Surrogate-model predictions

Calculations on a nearest-neighbor N_i–P_Hf pair in monoclinic HfO2 [#14] with estimated HSE06 yield a binding energy E_b for (P_Hf–N_i)[2+] from P_Hf[+] + N_i[+] (energy cost of separating the pair) of 1.25 eV.
With surrogate HSE06, we obtain for a nearest-neighbor O_C–N_Si pair in zinc-blende SiC a binding energy E_b for neutral pair from neutral constituents (energy cost of separating the pair) of 2.72 eV.
Calculations on Na on Zn's site next to Si on Zn's site in InGaZnO4 [P2/m] (an ordered alloy) with ML-estimated HSE06 yield a binding energy E_b for neutral pair from neutral constituents (energy cost of separating the pair) of 3.48 eV.
Calculations on a nearest-neighbor Co_i–Cu_Zn pair in ZnO with ML-predicted HSE06 yield a binding energy E_b for neutral pair from neutral constituents (energy cost of separating the pair) of 1.12 eV.
Calculations on a pair made of vanadium at an interstitial site and Ga-site W in β-Ga2O3 [#12] with ML-predicted HSE06 yield a binding energy E_b for neutral pair from neutral constituents (energy cost of separating the pair) of 0.79 eV.
With surrogate HSE06, we obtain for interstitial C next to interstitial F in C [Fd-3m] a binding energy E_b for (C_i–F_i)[2−] from C_i[−] + F_i[−] (energy cost of separating the pair) of 0.7 eV.
Calculations on a nearest-neighbor Li_Y–Al_Y pair in bixbyite Y2O3 with ML-predicted HSE06 yield a binding energy E_b for Fermi energy at the conduction band edge (energy cost of separating the pair) of -0.01 eV.
Calculations on Be on La's site next to Mg on La's site in hexagonal La2O3 [P-3m1] with estimated HSE06 yield a binding energy E_b for (Be_La–Mg_La)[+] from Be_La[+] + Mg_La[0] (energy cost of separating the pair) of 0.73 eV.
With ML-HSE06, we obtain for a nearest-neighbor N_i–Li_i pair in GaN a binding energy E_b for neutral pair from neutral constituents (energy cost of separating the pair) of 2 eV.
With estimated HSE06, we obtain for a nearest-neighbor Re_Zr–La_Zr pair in ordered Hf0.5Zr0.5O2 [#7] (ordered alloy phase) a binding energy E_b for (La_Zr–Re_Zr)[+] from La_Zr[−] + Re_Zr[2+] (energy cost of separating the pair) of 0.48 eV.
With estimated HSE06, we obtain for a nearest-neighbor Cl_i–Mn_Al pair in theta-Al2O3 [#12] a binding energy E_b for (Mn_Al–Cl_i)[0] from Mn_Al[0] + Cl_i[0] (energy cost of separating the pair) of 1.04 eV.
Calculations on a nearest-neighbor Be_i–B_Si pair in alpha-quartz SiO2 with ML-estimated HSE06 yield a binding energy E_b for neutral pair from neutral constituents (energy cost of separating the pair) of 4.23 eV.